Output of a DFT surrogate for materials that may not exist (not first-principles results).

ML-r²SCAN with HSE06 band edges run on K3NaOsO6 (space group R-3c), point defect Na_i, in the growth that favours it most (remark: further charges may be stable) finished: formation energy (EF = Eg/2) = 0.16 eV
ML-r²SCAN+rVV10 with HSE06 band edges run on ZnCd7Te8 (space group F-43m), Li on Cd's site, in the growth that favours it most (remark: further charges may be stable) finished: formation energy (EF = Eg/2) = 0.14 eV
ML-r2SCAN run on Ag2FeI4(110) surface (space group I-42m) finished: γ_surf = 0.11 J/m²
ML-r2SCAN run on Ti5Si2As2 (space group Cmce) finished: bulk resistivity at room temperature = 64 μΩ cm